Al6Zn25In4Bi5 (Immm), (100) surface plane
functional: ML-r²SCAN
surface energy per unit area: 0.55 J/m2

Ga8SbAs7 (F-43m)
functional: ML-r2SCAN+rVV10
average linear thermal expansion coefficient at 300 K: 6.4 ppm/K

HfMn12Cu3 (C2/m), (001) surface plane
functional: ML-r²SCAN
surface energy per unit area: 1.78 J/m2

HfS2(0001) [P-3m1] deposited on Bi2GeTe4(0001) [R-3m]
functional: ML-r2SCAN+rVV10 with HSE06 band edges
valence band lineup (HfS2 measured from Bi2GeTe4): -1.48 eV

ZnCuSc4 (C2/m)
functional: ML-r²SCAN
estimated energy band gap: 0.00 eV

EuGe5Ir3Au2 (P63/mmc)
functional: ML-r²SCAN
shear modulus G: 42.2 GPa

KSmS2(10-14) [R-3m] deposited on ZrO2(101) [P42/nmc], fit 2
functional: ML-r2SCAN+rVV10 with HSE06 band edges
remark: 4f levels left out
valence band lineup (KSmS2 measured from ZrO2): 2.16 eV

Ho2VO4(PO4) (I-4m2)
functional: ML-r²SCAN
m_e*: 2.01 m0

TaMnZn14 (P-1)
functional: ML-r²SCAN
intraband plasma frequency: 3.51 eV

perovskite ScCrO3, (121) surface plane
functional: ML-r²SCAN
ionization energy: 5.36 eV

NbRu3 (Pmmn), (100) surface plane
functional: ML-r²SCAN
E_vac − E_F: 4.60 eV

CsRb3Cu2As2 (Pm)
functional: ML-r2SCAN+rVV10
estimated energy band gap: 1.15 eV

CaMgBe2Te4 (I-4)
functional: ML-HSE
estimated energy band gap: 2.71 eV

LaCoGe2 (Cmcm), Ge/Co site exchange, charge: 0
functional: ML-r²SCAN
total energy change on exchanging the positions of two nearby atoms: 1.14 eV

CaSn(CO3)2 (P-1)
functional: ML-r2SCAN+rVV10
m_e*: 1.68 m0

Li2MgHf2N4 (R-3m)
functional: ML-r²SCAN
formation energy: -1.49 eV atom⁻¹

amorphous Ti59Ca24Zr10Si7 oxynitride with 40% N
functional: ML-r2SCAN+rVV10
remark: a learned potential made the glass
ΔE_form: -2.61 eV atom⁻¹

La6Al2PN (P63/mmc)
functional: ML-GGA-PBEsol
formation energy: -0.74 eV atom⁻¹

GdCu6O8I (Fm-3m)
functional: ML-r2SCAN+U
formation energy: -1.24 eV atom⁻¹

K2UZrO6 (Fm-3m)
functional: ML-r²SCAN
shear modulus G: 78 GPa

In0.1875Ga0.8125As0.6875Sb0.3125/In0.9375Ga0.0625P, strained to Al0.6875Ga0.3125As (110)
functional: ML-HSE06 + spin-orbit coupling
remark: this method failed a lab check
conduction band lineup (In0.9375Ga0.0625P measured from In0.1875Ga0.8125As0.6875Sb0.3125): -0.02 eV

K2Fe2Cu(C2Cu4)2Cl2·4H2O (Fdd2)
functional: ML-r2SCAN+U+rVV10
hole mass: 3.3 m0

GeW2O6 (Pbcn), (141) surface plane
functional: ML-r²SCAN
ionization energy: 5.47 eV

MgMoO4 (C2/m), interstitial Se
functional: an ML model of the study of a defect (r2SCAN, against HSE06's band edges)
remark: further charges may be stable
mid-gap defect formation energy in the most favourable chemical-potential limit: 3.01 eV